| compound | space group | system | theory | remark | result |
|---|---|---|---|---|---|
| CsZnC12 | Immm | - | ML-DFT-r2SCAN | - | electron-phonon resistivity at 300 K 8.6 μΩ cm |
| Sr2SiRh3 | Immm | - | ML-DFT-r2SCAN | - | rigidity modulus 35.9 GPa |
| Be3InPTe3 | Pmc21 | (010) slab | ML-DFT-r2SCAN | - | valence band maximum below the vacuum level 5.25 eV |
| Na2FePrO4 | P-3m1 | - | ML-r²SCAN+U | - | rigidity modulus 41.4 GPa |
| Ca2Pd9Hg | P4/mmm | - | ML-DFT-r2SCAN | - | estimated energy gap 0.00 eV |
| BiSc3(BO3)4 | R32 | - | ML-r²SCAN+U | - | estimated energy gap 4.34 eV |
| Ba2PuNpS6 | P21/c | - | ML-r²SCAN+rVV10 | - | valence-band hole effective mass 4.0 m_e |
| Ta3Sn on InAlP2(110) | - | - | ML-DFT-r2SCAN | - | interfacial energy 0.62 J/m2 |
| amorphous Ga44Si18As38 (at.%) | - | - | ML-r²SCAN+D3 | a learned potential made the glass | estimated band gap E_g excluding band-tail states 1.70 eV |
| NaTlBi2Te4Se12 | P21 | - | ML-DFT-r2SCAN | - | rigidity modulus 10.1 GPa |
| CuZn(110) on HfSiO4(100) (zircon structure) | - | - | ML-r²SCAN+rVV10 with HSE06 band edges | - | barrier height Φ_Bn 2.55 eV |
| Zn0.6875Cd0.3125Se/Hg0.5625Mg0.4375S heterojunction grown on Zn0.875Cd0.125Se(001) | - | - | ML-HSE06 + SOC | this method failed a lab check | valence-band edge of Zn0.6875Cd0.3125Se above that of Hg0.5625Mg0.4375S 0.52 eV |
| NdBO3 | R-3c | (10-14) slab | ML-r²SCAN+U+rVV10 | 4f levels left out | valence band maximum below the vacuum level 6.16 eV |
| ordered TiNi2Ga0.5Al0.5 | P-3m1 | (0001) slab | ML-DFT-r2SCAN | - | electron work function 3.80 eV |
| AuInHfO5 | P212121 | - | ML-DFT-r2SCAN | - | ΔE_f -2.01 eV per atom |
| RhAl6 | Cmcm | - | ML-DFT-PBEsol | - | ΔE_f -0.34 eV per atom |